Machine-learning estimates, not calculations

According to estimated hybrid DFT (HSE06), F on C's site next to N on Si's site in 4H-SiC in P63mc (remark: shallow levels aren't counted) has a (0/1−) acceptor level above the valence band of 2.87 eV.
According to surrogate hybrid DFT (HSE06), interstitial Fe next to interstitial O in monoclinic HfO2 in P21/c (remark: shallow levels aren't counted) has a (3+/2+) triple donor level above the valence band of 1.35 eV.